# Output of a DFT surrogate for possibly hypothetical materials

At the ML-r2SCAN+U shifted to the HSE06 gap level, HfCr2SnO6 in R-3 shows an energy at which direct absorption first reaches 10 per micrometre of 3.5 eV. At the ML-r2SCAN shifted to the HSE06 gap level, Na2Sc2HfSe6 in C2/m shows an energy at which direct absorption first reaches 10 per micrometre of 2.8 eV. At the ML-r2SCAN+rVV10 shifted to the HSE06 gap level, C6F8AuN3 in C2/m shows an energy at which direct absorption first reaches 10 per micrometre of 4.2 eV. According to ML-r2SCAN shifted to the HSE06 gap + spin-orbit coupling, Ca2BiAlTe5 in Cmc21 has an energy at which direct absorption first reaches 10 per micrometre of 1.8 eV. At the ML-r2SCAN+rVV10 shifted to the HSE06 gap level, MoO2F2 in Pmc21 shows an energy at which direct absorption first reaches 10 per micrometre of 4.9 eV. According to ML-r2SCAN+rVV10 shifted to the HSE06 gap, Ca2AuAlSe4 in I-42m has an energy at which direct absorption first reaches 10 per micrometre of 3.1 eV. At the ML-r2SCAN shifted to the HSE06 gap level, BiGa3S6 in P1 shows an energy at which direct absorption first reaches 10 per micrometre of 3.4 eV. According to ML-r2SCAN+U shifted to the HSE06 gap, Ba2NiHfO6 in Fm-3m has an energy at which direct absorption first reaches 10 per micrometre of 2.4 eV. According to ML-r2SCAN+rVV10 shifted to the HSE06 gap, Ag2BiInS4 in Pmn21 has an energy at which direct absorption first reaches 10 per micrometre of 2.7 eV. At the ML-r2SCAN shifted to the HSE06 gap level, Ge2Bi2O7 in Fd-3m shows an energy at which direct absorption first reaches 10 per micrometre of 4.6 eV. At the ML-r2SCAN+rVV10 shifted to the HSE06 gap level, Ag2HgSnTeS3 in Cm shows an energy at which direct absorption first reaches 10 per micrometre of 1.9 eV. At the ML-r2SCAN+U shifted to the HSE06 gap level, CuScGaO4 in P21 shows an energy at which direct absorption first reaches 10 per micrometre of 3.7 eV. At the ML-r2SCAN shifted to the HSE06 gap level, Sr3MnN3 in Cmcm shows an energy at which direct absorption first reaches 10 per micrometre of 2.1 eV. At the ML-r2SCAN+U shifted to the HSE06 gap level, In2CuF5 in P-1 shows an energy at which direct absorption first reaches 10 per micrometre of 2.5 eV. At the ML-r2SCAN+rVV10 shifted to the HSE06 gap level, Fr2Mg6Sn2Te4Se7 in P4mm shows an energy at which direct absorption first reaches 10 per micrometre of 3.1 eV. At the ML-r2SCAN shifted to the HSE06 gap level, Lu2IrVO6 in Fm-3m shows an energy at which direct absorption first reaches 10 per micrometre of 2.4 eV. According to ML-r2SCAN+rVV10 shifted to the HSE06 gap, GeTe7S16 in P-1 has an energy at which direct absorption first reaches 10 per micrometre of 2.3 eV. At the ML-r2SCAN shifted to the HSE06 gap level, Na6ZnGe2 in C2/m shows an energy at which direct absorption first reaches 10 per micrometre of 1.2 eV. According to ML-r2SCAN+U shifted to the HSE06 gap, SrV3(BO3)4 in P1 has an energy at which direct absorption first reaches 10 per micrometre of 1.6 eV. At the ML-r2SCAN shifted to the HSE06 gap level, Ac2UO6 in Pnnm shows an energy at which direct absorption first reaches 10 per micrometre of 5.1 eV. At the ML-r2SCAN+rVV10 shifted to the HSE06 gap level, C15H8Cl5TiO in P-1 shows an energy at which direct absorption first reaches 10 per micrometre of 3.8 eV. At the ML-r2SCAN shifted to the HSE06 gap + spin-orbit coupling level, Pb2(CN2)F2 in C2/m shows an energy at which direct absorption first reaches 10 per micrometre of 3.9 eV. According to ML-r2SCAN+rVV10 shifted to the HSE06 gap, LiKGa2Br8 in P2 has an energy at which direct absorption first reaches 10 per micrometre of 5.3 eV. At the ML-r2SCAN shifted to the HSE06 gap level, Sr3Ga2TiO8 in P-3m1 shows an energy at which direct absorption first reaches 10 per micrometre of 4.7 eV. According to ML-r2SCAN shifted to the HSE06 gap, HfP4O12 in C2/c has an energy at which direct absorption first reaches 10 per micrometre of 7.9 eV. According to ML-r2SCAN shifted to the HSE06 gap, NbAl9Ga3Sb3O28 in C2/c has an energy at which direct absorption first reaches 10 per micrometre of 5.6 eV. At the ML-r2SCAN shifted to the HSE06 gap level, K3Ca2USe6 in C2/m shows an energy at which direct absorption first reaches 10 per micrometre of 3.0 eV. At the ML-r2SCAN shifted to the HSE06 gap level, Rb3TlAsF11 in Pm shows an energy at which direct absorption first reaches 10 per micrometre of 5.9 eV. According to ML-r2SCAN shifted to the HSE06 gap, NaLa3GeS7 in P63 has an energy at which direct absorption first reaches 10 per micrometre of 3.8 eV. According to ML-r2SCAN shifted to the HSE06 gap, K2CdPt2O6 in C2/c has an energy at which direct absorption first reaches 10 per micrometre of 4.0 eV. At the ML-r2SCAN shifted to the HSE06 gap level, Cd4Ga6Bi2TeO15 in Cc shows an energy at which direct absorption first reaches 10 per micrometre of 3.8 eV. At the ML-r2SCAN+U shifted to the HSE06 gap level, RaCoF4 in Cc shows an energy at which direct absorption first reaches 10 per micrometre of 7.3 eV.